Formula, Symmetry, System, Functional, Remark, Result
Sc2Sb/O-terminated diamond (100) interface, -, -, ML-r²SCAN with HSE06 band edges, this method failed a lab check, Schottky barrier to the conduction band 3.1 eV
Zn2Ag4Ba (001) surface, I4/mmm, -, ML-DFT (r2SCAN), -, WF 2.8 eV
Sn2In4Tl2GeS12, C2/m, -, ML-r²SCAN+rVV10, -, estimated VBM–CBM gap 1.0 eV
Mn7Si12, I4122, -, ML-DFT-PBEsol, -, bulk resistivity at room temperature 117 μΩ-cm
non-crystalline 49.7SnO2·29.1ZnO·13.3Al2O3·7.9In2O3, -, -, ML-r²SCAN+rVV10, a learned potential made the glass, E 124 GPa
TiSrC, P21/m, -, ML-DFT (r2SCAN), -, estimated VBM–CBM gap 0.0 eV
amorphous Sn64Nb36 oxide, -, -, ML-r²SCAN with HSE06's shift, a learned potential made the glass; this method failed a lab check, estimated Tauc band gap 3.6 eV
hexagonal Ru (10-10) deposited on orthorhombic ScAlN2 (100) [wurtzite (11-20)], -, -, ML-r²SCAN+rVV10 with HSE06 band edges, this method failed a lab check, Schottky barrier to the conduction band 2.2 eV
"R-3m Y2C(0001) on Pnma NiSi(111), fit 2", -, -, ML-r²SCAN+rVV10, this method failed a lab check, work of separation per unit area 3.3 J m⁻²
Ga2TlKTe3, C2/m, -, ML-r²SCAN+rVV10, -, "isotopically pure average lattice thermal conductivity at 300 K (r2SCAN, BTE) 0.5 W/mK"
amorphous SiO2/HfO2 stack with a layer of thulium oxide, -, -, ML-DFT (r2SCAN), a learned potential made the glass; this method failed a lab check; the HfO2 is largely crystalline, V_th shift -0.24 V
non-crystalline Si71Sb8Se21, -, -, ML-hybrid DFT (HSE06), a learned potential made the glass, estimated gap without tail states 1.9 eV
Au2Ag8SrK, Pmmm, -, ML-DFT-PBEsol, -, ΔH_f -0.1 eV atom⁻¹
NiSi2/β-Ga2O3 (100) interface, -, -, ML-DFT (r2SCAN), -, interface energy E_int 0.5 J m⁻²
NdKP4O12 (111) surface, P21, from the bulk band edges, ML-hybrid DFT (HSE06), 4f levels left out, ionization energy 9.0 eV
Au12Pd2CuAl12, Cmmm, -, ML-DFT (r2SCAN), -, estimated VBM–CBM gap 0.0 eV